Approximate values: calculated results with some random noise added.

In the case of the Mg_{In}-Si_{In} associate in bixbyite In2O3, the transition level below conduction band (+1/0) from approximate HSE06 is 1.79 eV.
For the N_{S}-Vac_{S} associate in molybdenite (MoS2) (P63/mmc) (remark: N_S–v_S(-2) has its parts in two layers; at or just beyond a band edge in HSE06), approximate HSE06 gives the transition level below conduction band (-1/-2) as about 0.27 eV.
The approximate HSE06 data give the transition level below conduction band (-2/-3) for the B_{C}-Be_{Si} associate in 4H-SiC (remark: B_C–Be_Si can rearrange into a lower defect) as 0.48 eV.
This section concerns the S_{O}-Sc_{Hf} associate in monoclinic HfO2 (remark: a level of S_O–Sc_Hf may be missing), whose transition level below conduction band (+1/-1) in approximate HSE06 is 3.3 eV.
For the point defect Cl_{O} in baddeleyite (ZrO2), the transition level below conduction band (+1/0) at the approximate HSE06 level of theory is 0.4 eV.
For the transition level below conduction band (-1/-2) of the C_{N}-Ca_{Al} associate in w-AlN, approximate HSE06 yields 2.22 eV.
The value we adopt for the approximate HSE06 transition level below conduction band (0/-1) of a complex of Mg incorporated on the Si sublattice and vanadium incorporated on the Si sublattice in 4H-SiC (P63mc) is 2.3 eV.
Checked the approximate HSE06 transition level below conduction band (+1/0) for the O_{C}-Vac_{Si} associate in zinc-blende SiC and got 0.98 eV.
The approximate HSE06 number for the transition level below conduction band (+5/+3) of S on O's site next to Ti on Ga's site in β-Ga2O3 (C2/m) (remark: S_O–Ti_Ga(+5) may not be converged) is about 3.25 eV.
The approximate HSE06 number for the transition level below conduction band (-1/-2) of the C_{N}-Ca_{Ga} associate in wurtzite GaN is about -0.06 eV.
Within approximate HSE06, the transition level below conduction band (+5/+3) for the Mg_{Zr}-N_{O} associate in m-ZrO2 (remark: Mg_Zr–N_O(+5) has rearranged away from the named sites; Mg_Zr–N_O(+5) may not be converged) comes to 3.9 eV.
Modelling N on O's site next to Ta on Sn's site in rutile SnO2 (P42/mnm) (remark: N_O–Ta_Sn(+6) may not be converged; the host may rearrange around N_O–Ta_Sn(+6)) with approximate HSE06, one finds that the transition level below conduction band (+6/+1) is 2.4 eV.
In approximate HSE06, the transition level below conduction band (+2/+1) associated with the Si_{Ga}-F_{i} associate in InGaZnO4 (P2/m, long-range-ordered alloy) (remark: Si_Ga–F_i(+2) can rearrange into a lower defect; Si_Ga–F_i can rearrange into a lower defect; the host may rearrange around Si_Ga–F_i(+2)) is about 2.50 eV.
Approximate HSE06 predicts the transition level below conduction band (+1/0) for the Ca_{La}-Vac_{O} associate in rhombohedral LaAlO3 to be about 1.5 eV.
For a system consisting of the F_{O}-Vac_{O} associate in HfZrO4 (Pc, long-range-ordered alloy), the approximate HSE06 transition level below conduction band (+1/0) is about 0.5 eV.
Turning to the La_{Hf}-N_{O} associate in zircon-type HfSiO4 (remark: La_Hf–N_O(+4) may not be converged; the host may rearrange around La_Hf–N_O(+3); the host may rearrange around La_Hf–N_O(+4)), the approximate HSE06 transition level below conduction band (+4/+3) amounts to about 5.8 eV.
We report the approximate HSE06 transition level below conduction band (0/-1) for the Al_{B}-Mg_{B} associate in h-BN (P63/mmc) (remark: Al_B–Mg_B(0) has rearranged away from the named sites; Al_B–Mg_B(-1) is lower with its parts further apart) as about 3.54 eV.
